| Crystal | Space group | Functional | Result |
|---|---|---|---|
| MgPt6Ga8 | R-3, No. 148 | ML-DFT-r2SCAN | plasma frequency 4.84 eV |
| Pu3SnBr3 | Pm-3m, No. 221 | ML-r2SCAN, from the Fermi surface | mean plasma frequency 1.15 eV |
| RhPtCuGa | F-43m, No. 216 | ML-DFT-r2SCAN | plasma frequency 5.36 eV |
| TaNbCTe2 | P3m1, No. 156 | ML-r2SCAN, from the Fermi surface | mean plasma frequency 2.54 eV |
| SrLaPd2As2 | P63/mmc, No. 194 | ML-r2SCAN+rVV10 | plasma frequency 3.64 eV |
| Zr2Ir2Cu | P4/mbm, No. 127 | ML-DFT-r2SCAN | plasma frequency 4.08 eV |
| Y4NSeS2 | P2/m, No. 10 | ML-DFT-r2SCAN | plasma frequency 3.38 eV |
| ordered LaGa1.5Al1.5 | Pm, No. 6 | ML-DFT-r2SCAN | plasma frequency 3.32 eV |
| ordered Hf10.5Zr4.5C3N2 | Ibam, No. 72 | ML-DFT-r2SCAN | plasma frequency 2.06 eV |
| Ca3LaTe4 | I4/mmm, No. 139 | ML-DFT-r2SCAN | plasma frequency 3.01 eV |
| Y3Sc6GaCu4Si | P4/mmm, No. 123 | ML-DFT-r2SCAN | plasma frequency 2.62 eV |
| NaCuTe2 | P4/nmm | ML-DFT-r2SCAN | plasma frequency 4.71 eV |
| SrCdZn3 | Imm2, No. 44 | ML-r2SCAN, from the Fermi surface | mean plasma frequency 5.46 eV |
| Sm4Hf8Al3Cu15 | Pbcn | ML-DFT-r2SCAN | plasma frequency 2.21 eV |
| Ca2Si | I4/mmm, No. 139 | ML-r2SCAN+rVV10 | plasma frequency 0.91 eV |
| Mn9Al5Ir2Ru3 | P-4, No. 81 | ML-DFT-r2SCAN | plasma frequency 2.02 eV |